Estimates from a network trained on simulations

When In4Co2NiGa in R-3m, no. 166 is calculated with ML-DFT-r2SCAN, the width of the photon-energy range with hyperbolic dispersion is 0.000 eV.
We ran ML-DFT-r2SCAN on MnCuZn2 in P4/mmm, no. 123 and found that its width of the photon-energy range with hyperbolic dispersion is 0.000 eV.
When Y3Sc3In2 in Pmmm, no. 47 is calculated with ML-DFT-r2SCAN, the width of the photon-energy range with hyperbolic dispersion is 0.000 eV.
When Ho6In2Ni4GePt2 in C2, no. 5 is calculated with ML-DFT-r2SCAN, the width of the photon-energy range with hyperbolic dispersion is 0.000 eV.
When Tl2TaNb2S6 in R32 is calculated with ML-r2SCAN+rVV10, the width of the photon-energy range with hyperbolic dispersion is 0.403 eV.
When Zr2IrGa2 in P4/mbm, no. 127 is calculated with ML-DFT-r2SCAN, the width of the photon-energy range with hyperbolic dispersion is 0.000 eV.
We ran ML-DFT-r2SCAN on SrGa3Pt in I4mm, no. 107 and found that its width of the photon-energy range with hyperbolic dispersion is 0.000 eV.
When BeGa4 in P-421c is calculated with ML-DFT-r2SCAN, the width of the photon-energy range with hyperbolic dispersion is 0.000 eV.
When ordered RhIn0.8Al0.2 in P2/m, no. 10 is calculated with ML-DFT-r2SCAN, the width of the photon-energy range with hyperbolic dispersion is 0.000 eV.
We ran ML-DFT-r2SCAN on LaAu2Pt in P4/mmm and found that its width of the photon-energy range with hyperbolic dispersion is 0.000 eV.
We ran ML-DFT-r2SCAN on CoNi3RhSe in P-1, no. 2 and found that its width of the photon-energy range with hyperbolic dispersion is 0.000 eV.
We ran ML-DFT-r2SCAN on Pt2Au4Al in I4/mmm, no. 139 and found that its width of the photon-energy range with hyperbolic dispersion is 0.000 eV.
When Er2Ir2In in P4/mbm, no. 127 is calculated with ML-DFT-r2SCAN, the width of the photon-energy range with hyperbolic dispersion is 0.000 eV.
When TaZr5C6 in C2/m is calculated with ML-DFT-r2SCAN, the width of the photon-energy range with hyperbolic dispersion is 0.000 eV.
When Re5RhGe2 in P21/c, no. 14 is calculated with ML-DFT-r2SCAN, the width of the photon-energy range with hyperbolic dispersion is 0.000 eV.
We ran ML-r2SCAN+rVV10 on Sr2Au3CuBi4 in P-4m2, no. 115 and found that its width of the photon-energy range with hyperbolic dispersion is 0.013 eV.
When NaMg9Al2 in I41/amd, no. 141 is calculated with ML-DFT-r2SCAN, the width of the photon-energy range with hyperbolic dispersion is 0.000 eV.
When CaLaTl6 in P4/mmm is calculated with ML-DFT-r2SCAN, the width of the photon-energy range with hyperbolic dispersion is 0.000 eV.
When Zr7Ga5 in C2/m, no. 12 is calculated with ML-DFT-r2SCAN, the width of the photon-energy range with hyperbolic dispersion is 0.000 eV.
When CrBe2CoN in P4/mmm, no. 123 is calculated with ML-DFT-r2SCAN, the width of the photon-energy range with hyperbolic dispersion is 0.000 eV.
We ran ML-r2SCAN+rVV10 on Mn3Sb10Ru3W2 in P-1, no. 2 and found that its width of the photon-energy range with hyperbolic dispersion is 0.000 eV.
We ran ML-DFT-r2SCAN on La2Rh3Ni in R-3m, no. 166 and found that its width of the photon-energy range with hyperbolic dispersion is 0.000 eV.
When Ba3LaGa12Cu3Rh3 in P4/mmm, no. 123 is calculated with ML-DFT-r2SCAN, the width of the photon-energy range with hyperbolic dispersion is 0.000 eV.
When WCrAl2 in Cc is calculated with ML-DFT-r2SCAN, the width of the photon-energy range with hyperbolic dispersion is 0.000 eV.